1. FeV2F6 in Amm2: ML-r²SCAN+U (remark: without LO-TO splitting) highest optical phonon frequency at Γ 495 cm⁻¹
2. Ni(111)/β-NaFeO2-structured LiGaO2(010) stack: ML-r²SCAN+rVV10 with HSE06 band edges Schottky barrier to the conduction band 1.68 eV